A machine-learned model estimated all of the following values to approximate the stated functional; they are not calculations or measurements. Some random noise has been added.

We report the ML-predicted r2SCAN+rVV10 work of adhesion (energy per area to part the interface into relaxed surfaces, leaving the impurity where the energy is lower) for the Sn(100)/C49-type TiSi2(001) interface with Cl at a dose of 5.3e14 cm^-2 (remark: this method has passed no lab check, and failed one on pairs that react) as about 0.9 J/m2.
The film-substrate work of separation (including relaxation, with the impurity remaining on the surface where it is more stable) obtained with ML-predicted r2SCAN+rVV10 for an overlayer of Nb(110) on wurtzite-type GaN(10-10) with S impurities at 3.8e14 cm⁻² at the buried interface (remark: this method failed its lab check) is 1.18 J/m2.
Question: For FeB-type HfSi(210) covered first with 3/4 ML of H and then with Nb(110) (remark: this method has passed no lab check, and failed one on pairs that react), what is the work of separation in ML-predicted r2SCAN+rVV10? Answer: 3.1 J/m2.
The ML-predicted r2SCAN+rVV10 data give the relaxed work of adhesion for Cr(110) on rock salt-type TaC(110) with 2.4 Cl atoms per square nanometre trapped beneath the film (remark: this method has passed no lab check, and failed one on pairs that react) as about 3.0 J/m².
For the V(110)/fluorite-type PbF2(111) interface with 4.4e14 B atoms per square centimetre (remark: not checked against measurements), the work of separation expected from ML-predicted r2SCAN is 1.3 J/m2.
For the interfacial work of separation (both surfaces relaxed, impurity retained by the one that binds it more strongly) for NiAl(110) on LaScO3(100) (orthorhombic perovskite structure) with F at a dose of 1.1e15 cm^-2 where the two meet (remark: not checked against measurements), the ML-predicted r2SCAN value is 1.40 J/m².
The short answer is that the ML-predicted r2SCAN relaxed interfacial work of separation for aluminium diboride-type ScB2(10-11) covered first with Si at an areal density of 2.4 nm^-2 and then with In(101) (remark: not checked against measurements) is about 1.15 J/m².
Checked the ML-predicted r2SCAN+rVV10 work of separation (relaxed separated slabs minus the joined interface, per unit area, with the impurity on its preferred side) for a film of TiN(001) on HfSi(111) (FeB structure) with 2.1 atoms of B per square nanometre at the interface (remark: this method has passed no lab check, and failed one on pairs that react) and got about 2.2 J/m².
